Compound, Symmetry, Case, Functional, Migration barrier [eV]
rhombohedral Au₄Sr₂Na, "R3̄m, No. 166", "Vac_Au migration, path: the easiest", ML-r2SCAN on a learned potential's paths, 0.74
tetragonal Mn₂Ba₂OS₂F₂, "I4/mmm, No. 139", "diffusion of interstitial F, ion charge: -1, path: the easiest", ML-HSE06 on a learned potential's paths, 0.32
rhombohedral Bi₂Sn₃N₆, "R3̄m, No. 166", "Vac_N migration, path: the easiest", ML-r2SCAN+rVV10 on a learned potential's paths, 1.29
tetragonal Pd₂Ga₃In₈Li₂Ba₃, "P4̄, No. 81", "Vac_Ba migration, path: the easiest", ML-r2SCAN on a learned potential's paths, 1.91
cubic CaO, "Fm3̄m, No. 225", "Vac_O migration, ion charge: -2, path: the easiest", ML-HSE06 on a learned potential's paths, 1.95
Cr3In4Cu9O2, Pnma, "O migration by the vacancy mechanism, path: the easiest", ML-r2SCAN on a learned potential's paths, 1.99
rhombohedral NbTa₃Na₄O₁₂, "R3, No. 146", "Vac_Na migration, ion charge: 1, path: the easiest", ML-r2SCAN on a learned potential's paths, 1.20
cubic Zn₃BeSe₄, "P4̄3m, No. 215", "diffusion of interstitial Zn, ion charge: 2, path: the easiest", ML-r2SCAN on a learned potential's paths, 0.52
monoclinic VAlGa₂O₆, "C2/c, No. 15", "diffusion of interstitial Ga, ion charge: 1, path: the easiest", ML-r2SCAN on a learned potential's paths, 0.73
cubic V₃Ge, "Pm3̄m, No. 221", "Va_V migration, path: the easiest", ML-r2SCAN on a learned potential's paths, 0.75
cubic Ba₄TeSe₃, "P4̄3m, No. 215", "diffusion of interstitial Se, path: the easiest", ML-r2SCAN+rVV10 on a learned potential's paths, 0.48
Be3V2O8, C2, "V migration by the vacancy mechanism, charge: 2, path: the easiest", ML-r2SCAN on a learned potential's paths, 2.26
tetragonal Ti₃PbO₈, "I4̄2m, No. 121", "Vac_O migration, ion charge: -2, path: the easiest", ML-r2SCAN on a learned potential's paths, 0.64
tetragonal MgHgTe₂, "P4̄m2, No. 115", "Vac_Mg migration, ion charge: 2, path: the easiest", ML-r2SCAN+rVV10 on a learned potential's paths, 0.87
tetragonal PdS, "P4₂/m, No. 84", "Vac_Pd migration, ion charge: 2, path: the easiest", ML-r2SCAN on a learned potential's paths, 1.68
rhombohedral Cu₃MgCa₂, "R3̄m, No. 166", "diffusion of interstitial Mg, path: the easiest", ML-r2SCAN on a learned potential's paths, 0.16